Surrogate-model predictions

We ran ML-estimated HSE06 on Be at a Hf site next to an extra, interstitial O atom in polar orthorhombic HfO2 (remark: shallow levels aren't counted) and found that its transition level above valence band (0/-2) is 1.86 eV.